Neural-network predictions:

When amorphous Ta41As33Se20Te6 is calculated with ML-r2SCAN+rVV10 (remark: a learned potential made the glass), the modulus of elasticity is 72 GPa. We ran ML-r2SCAN+rVV10 on amorphous B₂O₃–ZnO–SiO₂–Al₂O₃ (41.9 mol% B₂O₃, 39.7 mol% ZnO, 13.2 mol% SiO₂, 5.1 mol% Al₂O₃) (remark: a learned potential made the glass) and found that its modulus of elasticity is 56 GPa. When amorphous Y₂O₃–Sc₂O₃–La₂O₃–ZrO₂ (38.3 mol% Y₂O₃, 36.4 mol% Sc₂O₃, 12.1 mol% La₂O₃, 13.1 mol% ZrO₂) is calculated with ML-r2SCAN+rVV10 (remark: a learned potential made the glass), the modulus of elasticity is 117 GPa. When amorphous Hf63Si22Ba15 oxynitride with 13% N is calculated with ML-r2SCAN+rVV10 (remark: a learned potential made the glass), the modulus of elasticity is 105 GPa. When amorphous Ta₂O₅–SiO₂–Al₂O₃–Y₂O₃ (40.3 mol% Ta₂O₅, 45 mol% SiO₂, 7.8 mol% Al₂O₃, 7 mol% Y₂O₃) is calculated with ML-r2SCAN+rVV10 (remark: a learned potential made the glass), the modulus of elasticity is 82 GPa. We ran ML-r2SCAN+rVV10 on amorphous Sn₃₁Sb₆₉ (at.%) (remark: a learned potential made the glass) and found that its modulus of elasticity is 36.5 GPa. We ran ML-r2SCAN+rVV10 on amorphous Si₀.₆B₀.₂₇Ba₀.₁₃O₀.₈₉N₀.₅₇ (remark: a learned potential made the glass) and found that its modulus of elasticity is 82 GPa. We ran ML-r2SCAN+rVV10 on amorphous ZrO₂–Ta₂O₅–Al₂O₃ (77.3 mol% ZrO₂, 17.8 mol% Ta₂O₅, 4.9 mol% Al₂O₃) (remark: a learned potential made the glass) and found that its modulus of elasticity is 126 GPa. We ran ML-r²SCAN on amorphous Zr₆₈P₃₂ (at.%) (remark: a learned potential made the glass; the modulus is about 15% above a fully relaxed glass's) and found that its modulus of elasticity is 132 GPa. When amorphous Si₀.₅₃Al₀.₄₇O₀.₈₅N₀.₆₁ is calculated with ML-r2SCAN+rVV10 (remark: a learned potential made the glass), the modulus of elasticity is 170 GPa. We ran ML-r2SCAN+rVV10 on amorphous Si24Sn3Te59S14 (remark: a learned potential made the glass) and found that its modulus of elasticity is 15.6 GPa. We ran ML-r2SCAN+rVV10 on amorphous SiO₂–CaO–B₂O₃ (69.5 mol% SiO₂, 23.5 mol% CaO, 7 mol% B₂O₃) (remark: a learned potential made the glass) and found that its modulus of elasticity is 60 GPa.